Values estimated by a neural network for materials that may not exist:

With ML-r2SCAN+rVV10, we obtain for a-Ti28.4Nb4.2O67.4 (remark: a learned potential made the glass) a volumetric mass density of 4.06 g/cc.

Calculations on a-Zr19.5Y11.1Al9.1O42.2N18.1 with ML-r2SCAN+rVV10 (remark: a learned potential made the glass) yield a volumetric mass density of 4.97 g/cc.